ML estimates for real and hypothetical materials (not first-principles results)

Compound & Functional & Closest atomic contact across the interface [Å] \\
\hline
Fm-3m Pt(111)/I-4 Ni$_{3}$P(110) stack & ML-r²SCAN+rVV10 & 2.32 \\
R-3 CaSnO$_{3}$(0001)/Pnma GdScO$_{3}$(110) stack, fit 4 & ML-r²SCAN+rVV10 & 2.18 \\